DyNiSb (110) deposited on InP (110)
functional: ML-r2SCAN+rVV10 with HSE06 band edges
remark: 4f levels left out
electron barrier from InP into DyNiSb: -0.07 eV

KBr (100) deposited on RbErO2 (10-14)
functional: ML-r2SCAN+rVV10 with HSE06 band edges
remark: 4f levels left out
electron barrier from RbErO2 into KBr: -1.02 eV

Pmc21 ScAlN2(110) [wurtzite (10-10)] on R-3 Ba2BiSbO6(10-11)
functional: ML-r2SCAN+rVV10 with HSE06 band edges
electron barrier from Ba2BiSbO6 into ScAlN2: 1.59 eV

Li2Te (111) deposited on SnO2 (110), coincidence cell 3
functional: ML-r2SCAN+rVV10 with HSE06 band edges
electron barrier from SnO2 into Li2Te: 2.96 eV

MoSe2 (0001) deposited on PdF4 (110)
functional: ML-r2SCAN+rVV10 with HSE06 band edges
electron barrier from PdF4 into MoSe2: 0.23 eV

GaF3 (10-14) deposited on LiRhO2 (10-14)
functional: ML-r2SCAN+rVV10 with HSE06 band edges
electron barrier from LiRhO2 into GaF3: -0.48 eV

BaSe (100) deposited on zinc-blende BN (110)
functional: ML-r2SCAN+rVV10 with HSE06 band edges
electron barrier from BN into BaSe: -0.63 eV

PtAs2 (100) deposited on t-HfO2 (100)
functional: ML-r2SCAN+rVV10 with HSE06 band edges
electron barrier from HfO2 into PtAs2: -2.23 eV